# Machine-learning estimates for known or invented materials (not first-principles results)

Task: estimate the ML-r²SCAN+rVV10 result for zircon-type TaBO4(110) deposited on cubic GeTe(111) (remark: this method failed a lab check).
Answer: interface separation energy 0.31 J/m^2

Q: What does ML-r²SCAN give for the (130) surface plane of Zr2V5Sn5Pt2 intermetallic (Cmmm)?
A: The E_vac − E_F is 4.19 eV.

Task: estimate the ML-r²SCAN result for WN on Ga2AsSb(110).
Answer: interface energy per unit area -0.96 J/m^2

Task: estimate the ML-r²SCAN+rVV10 with HSE06 band edges result for cubic PbSe(110)/cubic CdTe(110).
Answer: valence band offset of PbSe with respect to CdTe 0.37 eV

Q: What does ML-r²SCAN+rVV10 give for amorphous 63Ga2O3·29La2O3·8Al2O3 (remark: a learned potential made the glass)?
A: The Young's modulus (Y) is 94 GPa.

Q: What does ML-r²SCAN+rVV10 give for amorphous C56H44 at 2.406 g/cm³ (remark: a learned potential made the glass)?
A: The formation energy per atom (E_form) is 0.24 eV/atom.

Task: estimate the ML-r²SCAN result for the (100) surface plane of Pd3Ti7 intermetallic (C2/m).
Answer: E_vac − E_F 3.75 eV

Q: What does ML-r²SCAN give for Sc5BiMoRh3S4 (Cm) (remark: without LO-TO splitting)?
A: The ω_max(Γ) is 345 cm⁻¹.

Task: estimate the ML-r²SCAN+rVV10 with HSE06 band edges result for Ni(111) on Ta3N5(011) (pseudobrookite structure).
Answer: electron injection barrier 0.27 eV

Task: estimate the ML-r²SCAN+D3 result for amorphous Ga18Ge18Si22As42 (remark: a learned potential made the glass).
Answer: formation energy per atom (ΔE_f) -0.32 eV/atom

Task: estimate the ML-HSE06 result for the lead magnesium zinc oxide PbMg7Zn56O64 (Cm).
Answer: estimated band gap 1.86 eV

Q: What does ML-r²SCAN give for Al17P18H3 (R3m)?
A: The estimated band gap is 1.96 eV.

Task: estimate the ML-r²SCAN+rVV10 result for the silver thallium selenide Ag7TlSe (I4/mmm).
Answer: E_form -0.02 eV/atom

Task: estimate the ML-r²SCAN result for amorphous Ga40Ag15Se45 (remark: a learned potential made the glass).
Answer: zero-frequency dielectric constant 15.1

Task: estimate the ML-HSE06 result for NaTe2YAs2 (P-3m1).
Answer: estimated band gap 0.67 eV

Q: What does ML-r²SCAN give for the interface between TiSi2 and InAs(110)?
A: The interface energy per unit area is 1.12 J/m^2.